film of CoGa3 on AlN(10-10); ML-r²SCAN with HSE06 band edges (remark: this method failed a lab check); n-type barrier height 2.67 eV
monoclinic Te3AsP2F3 (P2_1, no. 4), substitutional antimony on the tellurium site; ML-r²SCAN+rVV10 with HSE06 band edges (remark: further charges may be stable); (0/1-) acceptor level above the valence band 0.59 eV
amorphous Ni51Hf49 oxynitride with 40% N; ML-r²SCAN with HSE06's shift (remark: a learned potential made the glass; this method failed a lab check); predicted optical band gap (Tauc) 3.14 eV
monoclinic NbSr2TlO6 (P2_1/c, no. 14); ML-r²SCAN; effective mass (holes) 2.46 m₀
rhombohedral Sb (R-3m, no. 166), single niobium impurity atom; ML-r²SCAN+rVV10; enthalpy of solution from the pure element 1.64 eV
interface of AlSb0.1875As0.8125 with Hg0.1875Zn0.4375Mg0.375S0.0625Se0.5Te0.4375 on a (001) GaSb substrate; ML-HSE06+SOC (remark: this method failed a lab check); Ev(AlAs0.8125Sb0.1875) - Ev(Hg0.1875Zn0.4375Mg0.375S0.0625Se0.5Te0.4375) 0.52 eV
bilayer Zr3Se2; ML-r²SCAN+rVV10 (remark: this method failed a lab check); reversible work of separation per unit interface area 0.451 J/m2
CaAl2 on Ge(001); ML-r²SCAN; energy per unit interface area 0.14 J/m2
monoclinic Ac3LaCaO7 (P2_1, no. 4), (1 0 -2) slab; ML-r²SCAN; valence band maximum below the vacuum level 4.26 eV
monoclinic V3NaO8 (P2_1/m, no. 11); ML-HSE; predicted band gap 3.20 eV
tetragonal Au13Rh3 (P4/mmm, no. 123), (1 1 4) slab; ML-RPBE; OH adsorption energy (RPBE) 0.75 eV
amorphous Mg0.7Hf0.3O1.3 on top of InAs; ML-r²SCAN with hybrid band edges (remark: a learned potential made the glass; this method failed a lab check); Ec(Mg0.7Hf0.3O1.3) - Ec(InAs) 3.22 eV
tetragonal Al2GeSe (I-42d, no. 122), (0 0 1) slab, from the bulk band edges; ML-r²SCAN+rVV10; valence band maximum below the vacuum level 5.60 eV
monoclinic Ga2RhCoLa (P2_1/m, no. 11); ML-r²SCAN; shear elastic modulus 32.5 GPa
monoclinic Ga8Gd7YbS24 (Cm, no. 8), (0 0 1) slab; ML-r²SCAN; γ_surf 0.52 J/m2
Na3VO4 (I-42m); ML-r²SCAN+rVV10; bulk modulus B 54 GPa
triclinic Y2ZnO4 (P-1, no. 2); ML-r²SCAN; clamped-ion permittivity ε∞ computed with the r2SCAN functional 3.81
Cu(111) bonded to polar orthorhombic hafnia-structured ZrO2(210); ML-r²SCAN+rVV10 (remark: this method failed a lab check); interfacial cleavage energy 1.08 J/m2
triclinic Mo6YLiS8 (P-1, no. 2); ML-r²SCAN+rVV10; average electron effective mass 1.80 m₀
tetragonal CoCu2SiTe4 (I-42m, no. 121), copper vacancy diffusion, ion charge: 1, path: the easiest; ML-r²SCAN on a learned potential's paths; migration energy 0.80 eV
rhombohedral Pb2OCCl2 (R-3m, no. 166), chlorine on the oxygen site; ML-HSE (remark: further charges may be stable); (0/1-) acceptor level above the valence band 2.60 eV
GaAs0.375Sb0.625/Al0.8125Ga0.1875As on InP(001); ML-HSE06+SOC (remark: this method failed a lab check); Ev(GaAs0.375Sb0.625) - Ev(Al0.8125Ga0.1875As) 0.85 eV
Zn0.65Al0.17Ga0.1Sn0.08O1.22 glass; ML-r²SCAN (remark: a learned potential made the glass); zero-frequency dielectric constant 12.0
Si0.47Ca0.21Li0.16Ta0.16O1.63 glass; ML-r²SCAN+rVV10 (remark: a learned potential made the glass); elastic modulus 71 GPa